Output of a DFT surrogate for materials that may not exist

1. non-crystalline In$_{2}$O$_{3}$-SiO$_{2}$-ZnO (31.1 mol% SiO$_{2}$ and 4.9 mol% ZnO, balance In$_{2}$O$_{3}$): ML-r2SCAN meta-GGA (remark: a learned potential made the glass) dielectric constant κ (static) 13.7
2. non-crystalline MgO-doped TiO$_{2}$ (13 mol% MgO): ML-r2SCAN meta-GGA (remark: a learned potential made the glass) dielectric constant κ (static) 29.0
3. amorphous Ni41Hf39Si20 oxide: ML-r2SCAN meta-GGA (remark: a learned potential made the glass) dielectric constant κ (static) 12.9
4. amorphous C36Si42Fe15O7 at 2.226 g/cm³: ML-r2SCAN meta-GGA (remark: a learned potential made the glass) dielectric constant κ (static) 12.7
5. non-crystalline Se$_{45}$Sc$_{33}$Te$_{22}$: ML-r2SCAN meta-GGA (remark: a learned potential made the glass) dielectric constant κ (static) 21.6
6. non-crystalline Y$_{0.55}$Sc$_{0.28}$Zr$_{0.1}$Hf$_{0.07}$O$_{0.2}$N$_{0.92}$: ML-r2SCAN meta-GGA (remark: a learned potential made the glass) dielectric constant κ (static) 23.0
7. non-crystalline Al$_{2}$O$_{3}$/La$_{2}$O$_{3}$-doped HfO$_{2}$ (7.4 mol% Al$_{2}$O$_{3}$ and 6.2 mol% La$_{2}$O$_{3}$): ML-r2SCAN meta-GGA (remark: a learned potential made the glass) dielectric constant κ (static) 18.7
8. non-crystalline Al$_{2}$O$_{3}$-ZrO$_{2}$-TiO$_{2}$ (molar ratio 50.4:33.1:16.5): ML-r2SCAN meta-GGA (remark: a learned potential made the glass) dielectric constant κ (static) 13.4
9. non-crystalline MgO-SiO$_{2}$-TiO$_{2}$ (molar ratio 57:31:12): ML-r2SCAN meta-GGA (remark: a learned potential made the glass) dielectric constant κ (static) 9.4
10. non-crystalline TiO$_{2}$-Y$_{2}$O$_{3}$-ZrO$_{2}$ (molar ratio 68.2:17.6:14.1): ML-r2SCAN meta-GGA (remark: a learned potential made the glass) dielectric constant κ (static) 25.6
11. non-crystalline ZrO$_{2}$-La$_{2}$O$_{3}$ (molar ratio 83.7:16.3): ML-r2SCAN meta-GGA (remark: a learned potential made the glass) dielectric constant κ (static) 24.4
12. non-crystalline B$_{2}$O$_{3}$-SiO$_{2}$-HfO$_{2}$ (molar ratio 25:42.5:32.5): ML-r2SCAN meta-GGA (remark: a learned potential made the glass) dielectric constant κ (static) 6.31